| compound | symmetry | functional | remark | result |
|---|---|---|---|---|
| Ni$_{0.46}$B$_{0.43}$Al$_{0.11}$ glass | - | ML-DFT (r2SCAN) | a learned potential made the glass | density 6.47 g/cm³ |
| NbIr6As | Pm-3m | ML-DFT (r2SCAN) | - | energy of formation -0.28 eV/atom |
| orthorhombic SrCaZnAsP | #36 | ML-DFT (r2SCAN) | - | electronic permittivity 8.6 |
| orthorhombic Tb$_{3}$PtS$_{2}$ | #71 | ML-DFT (r2SCAN) | - | shear modulus 45.3 GPa |